These calculated values have been blurred a little, so none is exact

approximate HSE06 predicts that the F_O-V_O pair in rutile GeO2 has a binding energy (positive if they attract) (F_O(+1) + v_O(0) + e⁻ → F_O–v_O(0)) of 0.62 eV.
approximate HSE06 gives a single Hf atom replacing Zr as a nearest neighbour of Ta on the Zr sublattice in baddeleyite (ZrO2) a binding energy with the Fermi level at the host's own trapped hole's level of -0.36 eV.
approximate HSE06 gives Ge on the Si sublattice paired with one C atom in place of a host Si atom at nearest-neighbour distance in β-Si3N4 a 0/-1 level relative to the VBM of 3.64 eV.
approximate HSE06 predicts that a complex of one Ti atom in place of a host Al atom and the Zr_Al substitutional defect at nearest-neighbour separation in corundum (Al2O3) has a E_C − ε(0/-1) of 1.38 eV.
approximate HSE06 gives the B_Be-V_Be complex in wurtzite BeO a binding energy of the complex formed via B_Be(+1) + v_Be(0) → B_Be–v_Be(+1) of 0.59 eV.
approximate HSE06 gives an extra, interstitial H atom beside C at an As site in In0.5Ga0.5As, with In and Ga in alternate (001) planes (the real alloy is mostly random) a binding energy for all-neutral constituents of 2.39 eV.
approximate HSE06 gives B on N's site next to interstitial H in bulk hexagonal BN a transition level above valence band (0/-1) of 2.61 eV.
approximate HSE06 predicts that an interstitial O atom in the first coordination shell of Zr on the Hf sublattice in polar orthorhombic HfO2 has a charge-conserving binding energy for Zr_Hf(0) + O_i(0) → Zr_Hf–O_i(0) of -0.17 eV.
approximate HSE06 predicts that the La_Ca-V_Ca pair in fluorite CaF2 (remark: the host may rearrange around La_Ca–v_Ca(+1)) has a transition level below conduction band (+1/0) of 8.74 eV.
approximate HSE06 predicts that Sr on the La site in rhombohedral LaAlO3 [R-3c] has a transition level above valence band (+1/0) of 0.02 eV.
approximate HSE06 gives a complex of arsenic at a silicon site and a fluorine atom at an interstitial site in SiGe, ordered as zinc blende (the real alloy is random) (remark: F_i can rearrange into a lower defect) a binding energy of the pair in charge state 0 of 0.32 eV.
approximate HSE06 gives a single F atom replacing O paired with substitutional Sr on the La site at nearest-neighbour distance in hexagonal La2O3 (remark: the host may rearrange around Sr_La(+1)) a binding energy with the Fermi level at the host's own trapped hole's level of 0.42 eV.